Surrogate-model predictions

When MoN (10-10) on BaZnF4 (010) is calculated with ML-predicted r²SCAN+rVV10 (remark: this method failed a lab check: work of separation), the interface separation energy is 0.86 J/m².
When TbMg (110) on YPt3 (100) is calculated with ML-predicted r²SCAN+rVV10, the interface separation energy is 4.14 J/m².
When Cmcm Fe3Al2Si4(010) on Cmc21 Sr2Nb2O7(010) is calculated with ML-predicted r²SCAN+rVV10 (remark: this method failed a lab check: work of separation), the interface separation energy is 1.3 J/m².
When Pm-3m Na3OCl(100) on I4/mmm Ba2HfS4(001) is calculated with ML-predicted r²SCAN+rVV10, the interface separation energy is 0.65 J/m².
When P6/mmm TiB2(10-11) on Fm-3m TiN(100) is calculated with ML-predicted r²SCAN+rVV10, the interface separation energy is 2 J/m².
We ran ML-predicted r²SCAN+rVV10 on Cmcm CaAg(010) on P63/mmc Mg(10-10) and found that its interface separation energy is 1.15 J/m².
When ZrGe (110) on GaAs (100) is calculated with ML-predicted r²SCAN+rVV10 (remark: this method failed a lab check: work of separation), the interface separation energy is 1.61 J/m².
We ran ML-predicted r²SCAN+rVV10 on Hf2Si (001) on Mg2Ge (110) (remark: this method failed a lab check: work of separation) and found that its interface separation energy is 2.37 J/m².
We ran ML-predicted r²SCAN+rVV10 on tetragonal MoO2 (001) on Ni2Si (001) and found that its interface separation energy is 2.22 J/m².
When HoS (100) on SrHfO3 (010) is calculated with ML-predicted r²SCAN+rVV10 (remark: this method failed a lab check: work of separation), the interface separation energy is 1.31 J/m².
When TaP (101) on AgGaTe2 (101) is calculated with ML-predicted r²SCAN+rVV10 (remark: this method failed a lab check: work of separation), the interface separation energy is 1.56 J/m².
When BaMoO3 (111) on NbSi2 (0001) is calculated with ML-predicted r²SCAN+rVV10, the interface separation energy is 3.44 J/m².
We ran ML-predicted r²SCAN+rVV10 on NiSb (10-10) on RuO2 (110) and found that its interface separation energy is 1.15 J/m².
We ran ML-predicted r²SCAN+rVV10 on YB12 (111) on CdTe (111)B (remark: this method failed a lab check: work of separation) and found that its interface separation energy is 0.84 J/m².
We ran ML-predicted r²SCAN+rVV10 on NbFeSb (100) on GaAs (110) and found that its interface separation energy is 1.6 J/m².
When P4/nmm InBi(001) on Fm-3m PbS(100) is calculated with ML-predicted r²SCAN+rVV10 (remark: this method failed a lab check: work of separation), the interface separation energy is 0.35 J/m².
When Ti3Se4 (10-10) on Ge (110) is calculated with ML-predicted r²SCAN+rVV10 (remark: this method failed a lab check: work of separation), the interface separation energy is 1.45 J/m².
We ran ML-predicted r²SCAN+rVV10 on Cs2PtCl6 (110) on GdAlO3 (100) and found that its interface separation energy is 1 J/m².
We ran ML-predicted r²SCAN+rVV10 on LiRhO2 (0001) on rhombohedral Al2O3 (0001) and found that its interface separation energy is 1.98 J/m².
We ran ML-predicted r²SCAN+rVV10 on MgAg (110) on BeS (100) (remark: this method failed a lab check: work of separation) and found that its interface separation energy is 1.09 J/m².
When P-3m1 Ti2O(10-10) on P63/mmc C(0001) is calculated with ML-predicted r²SCAN+rVV10, the interface separation energy is 1.51 J/m².
We ran ML-predicted r²SCAN+rVV10 on ThOTe (001) on MgAl2C2 (0001) and found that its interface separation energy is 0.54 J/m².
When P-6m2 WC(10-10) on Fm-3m ThP(100) is calculated with ML-predicted r²SCAN+rVV10, the interface separation energy is 2.45 J/m².
When In (110) on δ-NbN (100) is calculated with ML-predicted r²SCAN+rVV10, the interface separation energy is 1.12 J/m².
We ran ML-predicted r²SCAN+rVV10 on TiSi2 (001) [Fddd] on CrBr3 (0001) (remark: this method failed a lab check: work of separation) and found that its interface separation energy is 0.44 J/m².
When the Sr-terminated cubic perovskite-type SrMoO3 (001)–RuAl (110) interface is calculated with ML-predicted r²SCAN+rVV10 (remark: this method has passed no lab check, and failed one on pairs that react), the work of interfacial separation per unit area is 1.21 J/m².
When P-3m1 La2O3(01-11) on Fm-3m ThO2(111) is calculated with ML-predicted r²SCAN+rVV10, the interface separation energy is 1.5 J/m².
We ran ML-predicted r²SCAN+rVV10 on Yb (100) on FeSe2 (101) (remark: this method failed a lab check: work of separation) and found that its interface separation energy is 2.01 J/m².
When tetragonal MoO2 (100) on TaAs (103) is calculated with ML-predicted r²SCAN+rVV10, the interface separation energy is 0.81 J/m².
When Pb (111) on hexagonal Co (10-11) is calculated with ML-predicted r²SCAN+rVV10, the interface separation energy is 2.45 J/m².
When CaBr2 (110) on c-BN (110) is calculated with ML-predicted r²SCAN+rVV10, the interface separation energy is 0.25 J/m².
We ran ML-predicted r²SCAN+rVV10 on LaPt2 (111) on NaBiO3 (0001) (remark: this method failed a lab check: work of separation) and found that its interface separation energy is 3.45 J/m².